ML-r2SCAN with HSE06 band edges predicts that a Pd₂As contact on O-terminated diamond(111) (remark: this method failed a lab check) has an electron barrier of 3.9 eV.

ML-r2SCAN with HSE06 band edges gives La2Sn5 on Si(110), with segregated Al (remark: this method failed a lab check) an electron barrier of 0.7 eV.

ML-r2SCAN with HSE06 band edges gives a terbium contact on aluminum nitride (0001) (remark: this method failed a lab check; 4f levels left out) an electron barrier of 2.0 eV.

ML-r2SCAN with HSE06 band edges gives CuSe2 on GaN(000-1) (remark: this method failed a lab check) an electron barrier of 2.2 eV.

ML-r2SCAN with HSE06 band edges gives NbRh3 on H-terminated diamond(001) (remark: this method failed a lab check) an electron barrier of 4.5 eV.

ML-r2SCAN with HSE06 band edges predicts that a scandium monoselenide contact on 3C-SiC(001) (remark: this method failed a lab check) has an electron barrier of 0.5 eV.

ML-r2SCAN with HSE06 band edges predicts that a Hf₃Si₂ contact on zinc oxide (0001̄) (remark: this method failed a lab check) has an electron barrier of 0.1 eV.

ML-r2SCAN with HSE06 band edges gives PdCu on InAs(001) (remark: this method failed a lab check) an electron barrier of -0.3 eV.

ML-r2SCAN with HSE06 band edges predicts that a NbIr contact on O-terminated diamond(001) (remark: this method failed a lab check) has an electron barrier of 3.4 eV.

ML-r2SCAN with HSE06 band edges gives a tungsten monoboride contact on silicon(111), with Al segregated at the interface (remark: this method failed a lab check) an electron barrier of 0.6 eV.

ML-r2SCAN with HSE06 band edges gives a scandium monogermanide contact on beryllium telluride (001) (remark: this method failed a lab check) an electron barrier of 1.3 eV.

ML-r2SCAN with HSE06 band edges gives MoNi4 on AlGaAs2(001) (remark: this method failed a lab check) an electron barrier of 1.0 eV.

ML-r2SCAN with HSE06 band edges predicts that a zirconium disilicide contact on zinc oxide (0001) (remark: this method failed a lab check) has an electron barrier of -0.8 eV.

ML-r2SCAN with HSE06 band edges predicts that LaIr5 on AlGaAs2(110) (remark: this method failed a lab check) has an electron barrier of 0.8 eV.

ML-r2SCAN with HSE06 band edges predicts that a titanium carbide contact on gallium nitride (0001) (remark: this method failed a lab check) has an electron barrier of 1.3 eV.

ML-r2SCAN with HSE06 band edges gives a ScNi₂Ga contact on 3C-SiC(001) (remark: this method failed a lab check) an electron barrier of 0.4 eV.

ML-r2SCAN with HSE06 band edges predicts that a Ta₂AlC contact on cadmium sulfide (101̄0) (remark: this method failed a lab check) has an electron barrier of 0.0 eV.

ML-r2SCAN with HSE06 band edges gives a barium monosilicide contact on germanium(111) (remark: this method failed a lab check) an electron barrier of 0.6 eV.

ML-r2SCAN with HSE06 band edges gives a rhodium silicide contact on cadmium sulfide (0001̄) (remark: this method failed a lab check) an electron barrier of 0.4 eV.

ML-r2SCAN with HSE06 band edges gives a CoPt contact on β-Ga₂O₃(100) (remark: this method failed a lab check) an electron barrier of 0.8 eV.

ML-r2SCAN with HSE06 band edges gives a dizirconium silicide contact on aluminum nitride (0001̄) (remark: this method failed a lab check) an electron barrier of 2.0 eV.

ML-r2SCAN with HSE06 band edges predicts that Co2Si on ZnO(10-10) (remark: this method failed a lab check) has an electron barrier of -0.1 eV.

ML-r2SCAN with HSE06 band edges gives a HfGa₃ contact on AlGaN₂(0001̄) (remark: this method failed a lab check) an electron barrier of 1.7 eV.

ML-r2SCAN with HSE06 band edges predicts that a Sc₅Si₃ contact on silicon(001), with Te segregated at the interface (remark: this method failed a lab check) has an electron barrier of 0.2 eV.